Surrogate-model predictions

Fm-3m Co(100) on R3m KBrO3(11-20) by estimated r2SCAN+rVV10 (remark: this method failed a lab check: work of separation) => ideal work of separation (W_sep) 3.78 J m⁻²
Fd3̄m LuIr₂(100)/Pnma nickel germanide (011) interface by estimated r2SCAN+rVV10 => ideal work of separation (W_sep) 3.78 J m⁻²
Pm3̄m TbZn(100)/I4₁/a hafnium germanate (001) interface by estimated r2SCAN+rVV10 (remark: this method failed a lab check: work of separation) => ideal work of separation (W_sep) 3.27 J m⁻²
Fm-3m TaC(100) on I41/amd YPO4(110) by estimated r2SCAN+rVV10 (remark: this method failed a lab check: work of separation) => ideal work of separation (W_sep) 0.79 J m⁻²
P63/m Nb3Te4(10-10) on R-3m Y2C(10-14) by estimated r2SCAN+rVV10 => ideal work of separation (W_sep) 1.82 J m⁻²
Pbam Ru₅Si₃(010)/I4/mcm cobalt distannide (101) interface by estimated r2SCAN+rVV10 => ideal work of separation (W_sep) 2.67 J m⁻²
P6₃/mmc lanthanum(0001)/Pm3̄m SrHg(110) interface by estimated r2SCAN+rVV10 => ideal work of separation (W_sep) 1.48 J m⁻²
Pm3̄m TbHg(100)/Pnma yttrium orthoaluminate (001) interface by estimated r2SCAN+rVV10 (remark: this method failed a lab check: work of separation) => ideal work of separation (W_sep) 1.85 J m⁻²
P4/mmm titanium aluminide (101)/Fd3̄m zinc chromite (111) interface by estimated r2SCAN+rVV10 (remark: this method failed a lab check: work of separation) => ideal work of separation (W_sep) 2.85 J m⁻²
P4/mbm Nb₃B₂(110)/Fm3̄m cobalt disilicide (110) interface by estimated r2SCAN+rVV10 => ideal work of separation (W_sep) 4.83 J m⁻²
TiAl(101) on N-ended MoN(11−20) (δ-MoN structure) by estimated r2SCAN+rVV10 (remark: this method has passed no lab check, and failed one on pairs that react) => separation work 3.54 J m⁻²
P6₃/mcm Sc₅Ge₃(101̄1)/P3̄m1 titanium ditelluride (0001) interface by estimated r2SCAN+rVV10 => ideal work of separation (W_sep) 1.29 J m⁻²
Cmcm chromium monoboride (010)/I4/mmm Ca₄Bi₂O(001) interface by estimated r2SCAN+rVV10 (remark: this method failed a lab check: work of separation) => ideal work of separation (W_sep) 1.59 J m⁻²
I41/amd YSi2(001) on Fm-3m NaCl(100) by estimated r2SCAN+rVV10 (remark: this method failed a lab check: work of separation) => ideal work of separation (W_sep) 0.38 J m⁻²
P4̄m2 InGaSb₂(100) [zincblende (110)]/Fd3̄m carbon(111) interface by estimated r2SCAN+rVV10 => ideal work of separation (W_sep) 2.72 J m⁻²
potassium(110)/ruthenium diboride-structured ruthenium diboride (110) interface by estimated r2SCAN+rVV10 (remark: this method has passed no lab check, and failed one on pairs that react) => separation work 1.32 J m⁻²
P6₃/mmc PtSn(101̄0)/I4/mcm Pt₃Ge(211) interface by estimated r2SCAN+rVV10 => ideal work of separation (W_sep) 2.42 J m⁻²
Im3̄m tantalum(110)/I4₁/a SrZnF₄(101) interface by estimated r2SCAN+rVV10 (remark: this method failed a lab check: work of separation) => ideal work of separation (W_sep) 1.83 J m⁻²
I4/mmm titanium trialuminide (112)/Fm3̄m cesium hexachlorostannate (100) interface by estimated r2SCAN+rVV10 (remark: this method failed a lab check: work of separation) => ideal work of separation (W_sep) 0.3 J m⁻²
P2₁3 rhodium silicide (100)/Cmc2₁ tungsten diphosphide (010) interface by estimated r2SCAN+rVV10 => ideal work of separation (W_sep) 1.78 J m⁻²
P6₃/mmc beryllium(0001)/P1̄ Bi₄O₇(010) interface by estimated r2SCAN+rVV10 (remark: this method failed a lab check: work of separation) => ideal work of separation (W_sep) 1.04 J m⁻²
Pm3̄m K₃OI(110)/Fm3̄m germanium telluride (110) interface by estimated r2SCAN+rVV10 => ideal work of separation (W_sep) 0.34 J m⁻²
Pm3̄m TmMg(100)/Pnma lanthanum borate (101) interface by estimated r2SCAN+rVV10 (remark: this method failed a lab check: work of separation) => ideal work of separation (W_sep) 1.65 J m⁻²
I4/mcm ditantalum silicide (211)/Fm3̄m rubidium chloride (110) interface by estimated r2SCAN+rVV10 (remark: this method failed a lab check: work of separation) => ideal work of separation (W_sep) 0.56 J m⁻²